Estimates, from a fitted model

For each compound: ML-estimated Poisson's ratio σ; ML-estimated melting point [K]; ML-estimated enthalpy of formation ΔH_f [eV/atom]; ML-estimated highest phonon frequency [cm-1]; ML-estimated thermal conductivity [W/(cm K)]
B0.2Re0.8 is 0.30, 2716, -0.17, 440, 0.212
Ce3As2Ni6 is 0.33, 1420, -0.73, 263, 0.0381
Ni5Ba is 0.30, 1474, -0.07, 276, 0.263
ErNaGeSe4 is 0.28, 1121, -1.2, 285, 0.0108
Al4Y2SiC3S9 is 0.26, 1425, -1.2, 929, 0.0231
Pd0.2Ni0.8Fe1.97 is 0.33, 1471, -0.03, 304, 0.52
BeSiAs2 is 0.21, 1697, -0.29, 553, 0.63
HfO (Fm-3m, cubic) is 0.30, 2751, -2.7, 396, 0.211
Si4InCu8Ge is 0.31, 1020, -0.06, 369, 0.342
CuGe2 is 0.30, 744, 0.02, 246, 0.393
Mn6TmSi6 is 0.21, 1672, -0.43, 469, 0.066
Mg2.98Y0.02Sb1.5Bi0.5 is 0.34, 1217, -0.46, 253, 0.0124
Ti0.53Al1.47 is 0.17, 1750, -0.39, 352, 0.53
Al0.96Ga0.04N is 0.24, 2612, -1.6, 771, 0.491
CaSrAs2O7 is 0.30, 1461, -2.4, 952, 0.0206
La0.26Ho2.74NbO7 is 0.27, 2328, -3.6, 858, 0.0092
Ir3N2 is 0.34, 1690, 0.24, 588, 0.341
MnSi2 is 0.20, 1498, -0.28, 482, 0.103
Pt2Sn6InBa2 is 0.31, 1265, -0.68, 179, 0.183
Ho2Sc is 0.25, 1601, -0.10, 170, 0.100
Pb9DyEu3 is 0.30, 1174, -0.54, 138, 0.113
F2 is 0.27, 78.0, -0.22, 1108, 0.0233
P2N is 0.21, 1006, -0.04, 835, 0.334
Ta2P0.95Ga0.05C (P63/mmc, hexagonal) is 0.25, 2787, -0.8, 660, 0.284